Surrogate-model predictions

ML-estimated r2SCAN+rVV10 run on Pm-3n Nb3Ge(110) on Cmcm CaTi2O4(001) finished: ideal work of separation = 2.33 J/m2
ML-estimated r2SCAN+rVV10 run on film of LaGa2(10-11) (P6/mmm) on TiAlN2(001) (P4/mmm) [rock salt (100)] finished: ideal work of separation = 1.74 J/m2
ML-estimated r2SCAN+rVV10 run on palladium(111)/lithium oxide (111) (antifluorite type) (remark: this method failed a lab check: a work of adhesion's change between two substrates) finished: ideal work of separation = 0.81 J/m2
ML-estimated r2SCAN+rVV10 run on film of Ta2Ni(101) (I4/mcm) on ruthenium(10-11) (P63/mmc) finished: ideal work of separation = 6.01 J/m2
ML-estimated r2SCAN+rVV10 run on film of vanadium diboride (10-11) (P6/mmm) on AuSn(10-10) (P63/mmc) finished: ideal work of separation = 1.63 J/m2
ML-estimated r2SCAN+rVV10 run on film of VFeSb(110) (F-43m) on bismuth tantalate (010) (Pnna) finished: ideal work of separation = 0.57 J/m2
ML-estimated r2SCAN+rVV10 run on iridium(111)/N-terminated Ti3AlN(111) (antiperovskite type) (remark: this method has passed no lab check, and failed one on pairs that react) finished: ideal work of separation = 4.33 J/m2
ML-estimated r2SCAN+rVV10 run on film of yttrium monosilicide (010) (Cmcm) on Pd2B(101) (Pnnm) finished: ideal work of separation = 2.9 J/m2
ML-estimated r2SCAN+rVV10 run on film of dirhodium phosphide (110) (Fm-3m) on niobium tetratelluride (110) (P4/mcc) finished: ideal work of separation = 1.37 J/m2
ML-estimated r2SCAN+rVV10 run on thallium(0001)/cuprous oxide (111) (cuprite type) (remark: this method failed a lab check: a work of adhesion's change between two substrates) finished: ideal work of separation = 1.22 J/m2
ML-estimated r2SCAN+rVV10 run on C2/m BiSe2(100) on P-4m2 AlInAs2(112) [zincblende (110)] finished: ideal work of separation = 0.86 J/m2
ML-estimated r2SCAN+rVV10 run on Sc(0001) on ThO2(110) (fluorite structure) (remark: this method failed a lab check: a work of adhesion's change between two substrates) finished: ideal work of separation = 1.69 J/m2
ML-estimated r2SCAN+rVV10 run on film of K2MgH4(001) (I4/mmm) on NaHoS2(10-14) (R-3m) finished: ideal work of separation = 0.65 J/m2
ML-estimated r2SCAN+rVV10 run on P31c Ge3N4(10-10) on R-3m CuAlO2(01-12) finished: ideal work of separation = 1.39 J/m2
ML-estimated r2SCAN+rVV10 run on P4/mmm TaRu(101) on Fm-3m Au(111) finished: ideal work of separation = 3.44 J/m2
ML-estimated r2SCAN+rVV10 run on Fddd Sc2S3(001) on Pm-3m CsBr(110) finished: ideal work of separation = 0.56 J/m2
ML-estimated r2SCAN+rVV10 run on film of gold(111) (Fm-3m) on vanadium dihydride (111) (Fm-3m) finished: ideal work of separation = 2.4 J/m2
ML-estimated r2SCAN+rVV10 run on P63/mmc Mg(0001) on Pm-3m YZn(110) finished: ideal work of separation = 1.68 J/m2
ML-estimated r2SCAN+rVV10 run on film of tin(101) (I41/amd) on barium molybdate (101) (I41/a) (remark: this method failed a lab check: work of separation) finished: ideal work of separation = 0.35 J/m2
ML-estimated r2SCAN+rVV10 run on lanthanum(001)/yttrium tantalate (010) (M′-fergusonite type) (remark: this method failed a lab check: a work of adhesion's change between two substrates) finished: ideal work of separation = 1.2 J/m2
ML-estimated r2SCAN+rVV10 run on film of lead selenide (110) (Fm-3m) on lanthanum aluminate (10-14) (R-3c) finished: ideal work of separation = 0.68 J/m2
ML-estimated r2SCAN+rVV10 run on film of LaZn(100) (Pm-3m) on titanium trialuminide (101) (I4/mmm) finished: ideal work of separation = 2.96 J/m2
ML-estimated r2SCAN+rVV10 run on film of barium trisulfide (001) (P-421m) on sodium bifluoride (01-12) (R-3m) finished: ideal work of separation = 0.27 J/m2
ML-estimated r2SCAN+rVV10 run on film of ZrIr3(100) (Pm-3m) on zirconium disilicide (010) (Cmcm) finished: ideal work of separation = 5.83 J/m2